orthorhombic Zr₂Cr₃Ge₄ (Pnma), (110) surface by ML-DFT (r2SCAN) → work function 4.25 eV
orthorhombic ZrPd₂ (Fddd), (111) surface by ML-r2SCAN+rVV10 → work function 4.16 eV